Estimated by a model fitted to DFT

tetragonal ZrSiSe(001) on top of tetragonal AgInTe2(110)
functional: estimated r²SCAN+rVV10
remark: this method failed a lab check: work of separation
work of separation W_sep: 0.2 J/m²

tetragonal Fe2B(001) on top of cubic LaPb3(111)
functional: estimated r²SCAN+rVV10
work of separation W_sep: 2.4 J/m²

cubic Fe(110) on top of orthorhombic CaTi2O4(001)
functional: estimated r²SCAN+rVV10
work of separation W_sep: 2.8 J/m²

cubic CoSi2(110) on top of tetragonal InGaSb2(100) [zincblende (110)]
functional: estimated r²SCAN+rVV10
remark: this method failed a lab check: work of separation
work of separation W_sep: 1.6 J/m²

orthorhombic BiInO3(010) on top of cubic Mg2Sn(110)
functional: estimated r²SCAN+rVV10
work of separation W_sep: 1.9 J/m²

cubic Cu2O(111) on top of cubic Xe(100)
functional: estimated r²SCAN+rVV10
work of separation W_sep: 0.2 J/m²

cubic HoS(100) on top of tetragonal Ta2Si(211)
functional: estimated r²SCAN+rVV10
work of separation W_sep: 2 J/m²

orthorhombic PtSi(011) on top of cubic YZn(111)
functional: estimated r²SCAN+rVV10
work of separation W_sep: 3.2 J/m²